Approximate values: calculated results with some random noise added.

Note on substitutional Mg on Ge or Si sites at the Si$_{0.5}$Ge$_{0.5}$/Ge(001) interface (at a coverage of 1.55 × 10¹⁴ atoms cm⁻²) (remark: the alloy is an ordered stand-in): segregation energy (from the interior of Ge) with approximate DFT-r2SCAN is about -0.01 eV.
What does approximate DFT-HSE06 give for the metastable transition level above valence band (+1/0) of the point defect V$_{\mathrm{O}}$ in wurtzite zinc monoxide (P6$_3$mc, No. 186)? about 0.98 eV.
Going by approximate DFT-r2SCAN, the segregation energy per defect for a Σ7 twist (111) grain boundary in Cu with its roomy atom taken out should be -0.6 eV.
For the Mg$_{\mathrm{B}}$-C$_{\mathrm{B}}$ associate in hexagonal boron nitride (remark: C_B–Mg_B(-2) has rearranged away from the named sites), we find the approximate DFT-HSE06 metastable transition level below conduction band (-1/-2) to be 0.59 eV.
Method: approximate DFT-r2SCAN; property: segregation energy (from the interior of In0.5Ga0.5As); structure: the In$_{0.5}$Ga$_{0.5}$As/InP(001) heterojunction with an interfacial F interstitial (at a coverage of 0.72 × 10¹⁴ atoms cm⁻²); value: -0.21 eV.
Density functional theory with approximate DFT-HSE06 puts the transition level above valence band (+1/0) for the Mg$_{\mathrm{Si}}$-Al$_{\mathrm{Si}}$ associate in 4H-carborundum (remark: at or just beyond a band edge in HSE06) at about -0.3 eV.
The electron barrier that approximate r²SCAN+rVV10 with HSE06 band edges assigns to the B$_2$O$_3$(01$\bar{1}$1)/Ga(010) interface is 3.59 eV.
The table lists the approximate DFT-r2SCAN lowest energy found relative to the nearest pair (charge -3, 3.88 Å apart) for the N$_{\mathrm{O}}$-Ca$_{\mathrm{Zr}}$ associate in m-zirconium(IV) oxide as about -0.24 eV.
